## Br6 K1 Np1 Sn1 (P-31c)
ML-r²SCAN+rVV10 shifted to the HSE06 gap results
long-wavelength refractive index: 1.84

## Ge6 Mn1 Mo5 (P2/m)
ML-r2SCAN results
elastic constant C33: 302 GPa

## Dy2 O7 Sn1 Ti1 (Cm)
ML-r2SCAN results
density ρ: 7.33 g/cm^3

## As4 Cu1 Ni15 (P4/mmm)
ML-r2SCAN results
ρλ: 20.3 ×10⁻¹⁶ Ω m²

## YMgAu4Sr2 (R-3m)
ML-r2SCAN results
elastic constant C33: 77 GPa

## Ca3 Zn5 (Cmcm)
ML-r2SCAN results
vib. free energy (100 K): 18.1 meV per atom

## Mg3 P2 (Ia-3), substitutional chromium impurity at the magnesium site (Cr_Mg), in the growth regime where the defect forms most readily
ML-r²SCAN with HSE06 band edges results
remark: further charges may be stable
defect formation energy at the valence band maximum (q = +2): -0.20 eV

## In4 Ni1(211) (I4/m)
ML-r2SCAN results
scalar surface stress ½ Tr f (positive if tensile): 0.94 N/m

## Lu(NH3)Cl3 (P-1)
ML-r²SCAN+rVV10 and r²SCAN results
band strength A of the most intense IR absorption: 508 km/mol

## Bi1 Li1 O4 Pt2 (I4cm)
ML-r2SCAN results
slope of Eg versus pressure: -5 meV/GPa

## B2 Cd1 F1 K1 O6 Zn2 (P-31c)
ML-r²SCAN + SOC results
energy separation of the spin-split conduction bands: 0.0 meV

## interface of Zn0.375Cd0.625Se with In0.4375Al0.4375Ga0.125As0.8125Sb0.1875 grown on GaAs(110)
ML-HSE06 + SOC results
estimated energy gap of In0.4375Al0.4375Ga0.125As0.8125Sb0.1875: 1.00 eV

## In5 Mg1 Re1 (P4/mmm)
ML-r2SCAN results
imaginary part of the dielectric constant due to interband transitions at 1 eV: 38.3

## Cl1 Gd1 H2 O2 (Pnma), at 300 kelvin
ML-r2SCAN results
lattice thermal conductivity along the c axis: 2.89 W/m-K

## Be1 Cl32 Tl24 Zn3 (Fm-3m)
ML-r²SCAN+rVV10 results
valence band DOS mass: 2.63 m₀

## Ba1 Be4 Na2 O6 (P4/ncc), at 300 kelvin
ML-r2SCAN results
median heat-carrier lifetime: 2.91 ps

## As1 La2 Si1 (Cmcm)
ML-r2SCAN results
shear-wave speed cs: 2.63 km/s

## AmCrO3 (Pnma), at 300 K
ML-r²SCAN+U results
lattice thermal conductivity along the c axis: 8.2 W/m-K

## Rb4O3 (P21/m)
ML-r²SCAN and r²SCAN+rVV10 results
sub-bandgap reflectance: 0.070

## Ba2Nb5Co5 (Pbca)
ML-r2SCAN results
imaginary part of the dielectric constant due to interband transitions at 0.75 eV: 38.9

## Ba2MnTiO6 (P4/nmm)
ML-r²SCAN+U shifted to the HSE06 gap results
optical absorption edge at 1 μm⁻¹ (direct transitions only): 2.34 eV

## KCdIrCl6 (P312)
ML-r²SCAN+rVV10 results
in-plane (ab) hole effective mass: 6.0 m₀

## Cs3 Ge5 K3 S8 Te5 (C2/m)
ML-r²SCAN+rVV10 results
estimated minimum direct energy gap: 1.85 eV

## Mo1 Nd2 O6 (P2/c)
ML-r2SCAN results
vm: 3.40 km/s